Moreover, Sr3NdMgReTeO12 has an ML-estimated volume per atom V₀ of 13.2 Å³.